Estimated by a model fitted to DFT

Fd-3m Pd13Te3(111) on F-43m CdTe(111)A by ML-r2SCAN+rVV10 (remark: this method failed a lab check: work of separation) -> interface separation energy 1.89 J m⁻²
Li(110) on a Fe3C(110) substrate by ML-r2SCAN+rVV10 -> interface separation energy 2.03 J m⁻²
PtSn(10-10) on an Ag2ZnSnS4(103) substrate by ML-r2SCAN+rVV10 (remark: this method failed a lab check: work of separation) -> interface separation energy 1.02 J m⁻²
MgAu(110) on a Rb2CaH4(001) substrate by ML-r2SCAN+rVV10 (remark: this method failed a lab check: work of separation) -> interface separation energy 0.42 J m⁻²